Rough figures, taken from calculations and perturbed at random.

Within the approximate r2SCAN+rVV10 with HSE06 band edges approximation, the VBO (TiNBr relative to In$_2$Se$_3$-oct) for an In2Se3-oct/TiNBr van der Waals heterostructure (remark: this method failed a lab check: barrier for holes) takes the value about -0.09 eV.
With exchange and correlation described by approximate r2SCAN+rVV10 with HSE06 band edges, the VBO (HfS$_2$ relative to HfNI) for HfNI on HfS2 (remark: this method failed a lab check: barrier for holes) is about -2.0 eV.
For a HfNI/HfNCl van der Waals heterostructure (remark: this method failed a lab check: barrier for holes), the approximate r2SCAN+rVV10 with HSE06 band edges VBO (HfNCl relative to HfNI) is -2.1 eV.
Here the VBO (MgPSe$_3$ relative to Sb$_2$Te$_3$) for a Sb$_2$Te$_3$/MgPSe$_3$ van der Waals heterostructure (remark: this method failed a lab check: barrier for holes) is given by approximate r2SCAN+rVV10 with HSE06 band edges as -1.70 eV.
The approximate r2SCAN+rVV10 with HSE06 band edges VBO (InSe relative to SnSe$_2$) for SnSe2 on InSe (remark: this method failed a lab check: barrier for holes) is about -0.06 eV.
